Surrogate-model predictions

When cubic CdSe(100)/GdNbO4(110) is calculated with ML-r2SCAN+rVV10, the interface separation energy is 0.7 J m-2.
We ran ML-r2SCAN+rVV10 on Pm-3m PrHg(110) on I4/mmm La2BiO2(103) and found that its interface separation energy is 1.3 J m-2.
We ran ML-r2SCAN+rVV10 on TaB2(10-11)/Cu2SnTe3(010) and found that its interface separation energy is 1.3 J m-2.
We ran ML-r2SCAN+rVV10 on Cmcm LaRh(001) on I4/mcm Ta2B(101) and found that its interface separation energy is 3.5 J m-2.
We ran ML-r2SCAN+rVV10 on a Ni(001)/CaTiO3(100) stack (remark: this method failed a lab check: a work of adhesion's change between two substrates) and found that its work of interfacial separation per unit area is 1.5 J m-2.
We ran ML-r2SCAN+rVV10 on a Ti(0001)/RuSi(110) stack (remark: this method has passed no lab check, and failed one on pairs that react) and found that its work of interfacial separation per unit area is 4.5 J m-2.
When V2C(010)/TiTc(110) is calculated with ML-r2SCAN+rVV10, the interface separation energy is 5 J m-2.
We ran ML-r2SCAN+rVV10 on I41/amd Sn(101) on Fd-3m LiGa(110) and found that its interface separation energy is 1.3 J m-2.
When Sn(100)/TiSi2(010) (Cmcm) is calculated with ML-r2SCAN+rVV10, the interface separation energy is 2.1 J m-2.
We ran ML-r2SCAN+rVV10 on Pb(111) on Mo2N(101) (anti-anatase structure) (remark: this method has passed no lab check, and failed one on pairs that react) and found that its work of interfacial separation per unit area is 1.7 J m-2.
When P4/mmm SrNb4O6(001) on P4/nmm LaOBr(001) is calculated with ML-r2SCAN+rVV10 (remark: this method failed a lab check: work of separation), the interface separation energy is 0.8 J m-2.
When HfTe5(010)/PbI2(0001) is calculated with ML-r2SCAN+rVV10 (remark: this method failed a lab check: work of separation), the interface separation energy is 0.2 J m-2.
When Pd4S(001)/Mn3Ga(001) is calculated with ML-r2SCAN+rVV10, the interface separation energy is 4.2 J m-2.
When LaRu2(111)/KBr(110) is calculated with ML-r2SCAN+rVV10 (remark: this method failed a lab check: work of separation), the interface separation energy is 0.6 J m-2.
When Hf2Te(100)/BaMoO4(101) is calculated with ML-r2SCAN+rVV10 (remark: this method failed a lab check: work of separation), the interface separation energy is 1.1 J m-2.
We ran ML-r2SCAN+rVV10 on NbAs2(001)/PdS(110) (remark: this method failed a lab check: work of separation) and found that its interface separation energy is 2.6 J m-2.
When HfB2(11-20)/PrHg(110) is calculated with ML-r2SCAN+rVV10, the interface separation energy is 2.6 J m-2.
We ran ML-r2SCAN+rVV10 on NbIr3(111)/LiTl(110) and found that its interface separation energy is 2.9 J m-2.
We ran ML-r2SCAN+rVV10 on CuAl(001)/Sc5Si3(10-10) and found that its interface separation energy is 3.1 J m-2.
We ran ML-r2SCAN+rVV10 on Im-3m W(110) on P63/mmc WSe2(0001) (remark: this method failed a lab check: work of separation) and found that its interface separation energy is 1.2 J m-2.
When Pbam Ca2SnO4(010) on P213 RuSi(100) is calculated with ML-r2SCAN+rVV10, the interface separation energy is 1.8 J m-2.
We ran ML-r2SCAN+rVV10 on ScSe(100)/RbCl(110) (remark: this method failed a lab check: work of separation) and found that its interface separation energy is 0.3 J m-2.
When YSi(111)/Co2MnSi(111) is calculated with ML-r2SCAN+rVV10, the interface separation energy is 3.5 J m-2.
We ran ML-r2SCAN+rVV10 on Ni3B(011)/AlSb(110) (remark: this method failed a lab check: work of separation) and found that its interface separation energy is 2.7 J m-2.